Compound	Symmetry	System	Functional	Remark	Result
NaEu(Ge2O4)(FeO3)·3H2O	P-1	(001) surface, from the bulk band edges	ML-r2SCAN+rVV10	-	ionization potential 4.98 eV
a-Si32.1Ta2.1Sr1.4O50.8N13.5	-	-	ML-r2SCAN	a learned potential made the glass	per-atom formation energy -2.46 eV per atom
orthorhombic BaH2(011) on cubic SiGe(110), lattice match 2	-	-	ML-r2SCAN+rVV10 with HSE06 band edges	-	band offset VBM(film) − VBM(substrate) -2.21 eV
FeNi2O6Pa	P4_2	-	ML-r2SCAN+U, with HSE06's ε∞	-	ε(0) 17.5
single-layer InSe/Cu(100)	-	-	ML-r2SCAN+rVV10	-	Wad (unrelaxed) 0.85 J/m^2
MnNiSi4	P4/mmm	-	ML-r2SCAN	-	K0 168 GPa
hafnium	P6/mmm	dilute Au dopant	ML-r2SCAN	-	solution enthalpy referenced to the pure solute element -0.45 eV
AlCoNb	P-62m	-	ML-r2SCAN	-	shear modulus of elasticity 98 GPa
ScB3S6	P321	at 300 K	ML-r2SCAN+rVV10	-	κ_lat without phonon-isotope scattering 4.9 W/mK
crystalline Cu3Ta on amorphous HfO2	-	-	ML-r2SCAN	a learned potential made the glass; this method failed a lab check	gate electrode EWF 3.94 eV
CrNbTe5Ti2	Cmce	-	ML-r2SCAN+rVV10	-	ΔHf -0.63 eV per atom
Bi2CoO8Sb	Cmmm	-	ML-r2SCAN+U	-	K0 161 GPa
C8H16Cl5NbO2	P-1	-	ML-HSE06	-	predicted band gap 3.46 eV
A15 BiNb3	-	-	ML-r2SCAN	-	shear modulus of elasticity 73 GPa
Ag3F30K2Ta5	P3m1	at 300 K	ML-r2SCAN	-	κ_lat without phonon-isotope scattering 0.43 W/mK
a-Si-Ta-Ti-O (cation ratio Si:Ta:Ti = 77:16:7)	-	-	ML-r2SCAN	a learned potential made the glass	per-atom formation energy -2.94 eV per atom
V(110)/corundum-structured Ga2O3(11−20)	-	-	ML-r2SCAN+rVV10 with HSE06 band edges	-	Ec − EF at the interface 0.20 eV
AtCl4P(100)	P4/nmm	-	ML-r2SCAN+rVV10	-	ionization potential 6.60 eV
MgTe0.875Se0.125/Zn0.375Hg0.625Te heterostructure, (001) orientation, at the in-plane lattice constant of CdTe	-	-	ML-HSE06 + SOC	this method failed a lab check	band offset VBM(first layer) − VBM(second layer) -1.01 eV
C6H12ClNO3	P2_1	-	ML-HSE06	-	ion-clamped dielectric constant 2.42
crystalline Ru3Nb electrode on a-Al2O3	-	-	ML-r2SCAN	a learned potential made the glass; this method failed a lab check	gate electrode EWF 4.53 eV
a-Al34.3Si5.6B3O37.1N20	-	-	ML-r2SCAN	a learned potential made the glass	static dielectric constant ε0 8.6
YZn12 deposited on Ga2AsSb(001)	-	-	ML-r2SCAN	-	interfacial energy 0.60 J/m^2
Cl4SeTl6(101)	P4/mnc	from the bulk band edges	ML-r2SCAN+rVV10	-	ionization potential 4.85 eV
Ca2O8Ti3	C2/m	O vacancy defect, in the growth that favours it most	ML-r2SCAN with HSE06 band edges	further charges may be stable	defect formation energy E^f for a mid-gap Fermi level -1.59 eV
Co5Ge3(10-12)	P6_3/mcm	-	ML-PBEsol	-	E_vac − EF 4.76 eV
Fm-3m LiCl(100) on Pnma LaGaO3(100), fit 2	-	-	ML-r2SCAN+rVV10 with HSE06 band edges	-	band offset VBM(film) − VBM(substrate) -0.11 eV
PbTiO3/Ba0.5Pb0.5ZrO3 on K0.5Ag0.5Ta0.75Sb0.25O3(001)	-	-	an ML model of a dielectric-dependent hybrid + SOC	this method failed a lab check	band offset VBM(first layer) − VBM(second layer) 0.33 eV
amorphous silicon yttrium lanthanum tantalum oxide (Si0.5Y0.24La0.17Ta0.09O1.84)	-	-	ML-r2SCAN with HSE06's shift	a learned potential made the glass; this method failed a lab check	predicted Tauc gap 5.78 eV
R-3 NaBiO3(0001) on Fm-3m HoAs(100)	-	-	ML-r2SCAN+rVV10	this method failed a lab check	work of separation W_sep 1.87 J/m^2
film of a-Sc0.8Si0.2O1.37N0.15 on Ge	-	-	ML-r2SCAN with hybrid band edges	a learned potential made the glass; this method failed a lab check	conduction band discontinuity (insulator relative to the semiconductor) 2.74 eV
Sc3AlPd	Pm-3m	-	ML-r2SCAN, quasi-harmonic to first order	-	αV/3 at 300 K (r2SCAN) 11.1 10⁻⁶/K